Estimates for ideal, clean interfaces

formula & method & remark & work of separation [J/m²] \\
\hline
hexagonal MoTe2(0001) with a Hf2Ge(112) overlayer & estimated r2SCAN+rVV10 & this method failed a lab check: work of separation & 1.27 \\
Ba(110) on VSi2(11−21) (C40 structure) & estimated r2SCAN+rVV10 & this method has passed no lab check, and failed one on pairs that react & 1.74 \\
ThNi2(10-10) with a Mo2B(101) overlayer & estimated r2SCAN+rVV10 & - & 5.18 \\
NbTe4(100) with a V3Si(110) overlayer & estimated r2SCAN+rVV10 & - & 2.89 \\
Ba2PCl(10-14) with a SnO2(100) overlayer & estimated r2SCAN+rVV10 & - & 1.24 \\
SiO2(001) [P4_12_12] with a CoCr2O4(110) overlayer & estimated r2SCAN+rVV10 & - & 1.93 \\
SrSnO3(001) with a ZrAl3(001) overlayer & estimated r2SCAN+rVV10 & this method failed a lab check: work of separation & 2.82 \\
cubic ZnS(110) with a Ti3AlN(100) overlayer & estimated r2SCAN+rVV10 & this method failed a lab check: work of separation & 1.36 \\